# Estimates from a network trained on simulations for real and hypothetical materials

CaY3Pt4 (space group Pm, No. 6) was studied in ML-r2SCAN meta-GGA, where its formation enthalpy equals -1.24 eV atom⁻¹.
ScRh3Ge2 (space group P-3m1, No. 164) was studied in ML-r2SCAN meta-GGA, where its formation enthalpy equals -0.75 eV atom⁻¹.
Within ML-r2SCAN meta-GGA, Co4Ge3As (space group R3) is found to have a formation enthalpy of -0.04 eV atom⁻¹.
RbCO4·5H2O (space group P-1) was studied in ML-r²SCAN+rVV10, where its formation enthalpy equals -1.12 eV atom⁻¹.